## Sc2Zr3C4 in C2/m
ML-r²SCAN results
plasma frequency: 2.7 eV

## Zr4BN in P-4m2
ML-r²SCAN results
plasma frequency: 2.8 eV

## NiFeTe in P-3m1
ML-r2SCAN+rVV10 results
plasma frequency: 3.3 eV

## Zr18TiN18 in P6_3/mmc
ML-r²SCAN results
r2SCAN plasma frequency: 3.1 eV

## Pd2Cu in Pnma
ML-r²SCAN results
plasma frequency: 4.5 eV

## Zn7Ni2 in P-31m
ML-r²SCAN results
plasma frequency: 6.7 eV

## YPd5Si7 in Imm2
ML-r²SCAN results
plasma frequency: 3.1 eV

## Co20Al3B7 in Fm-3m
ML-r²SCAN results
plasma frequency: 2.3 eV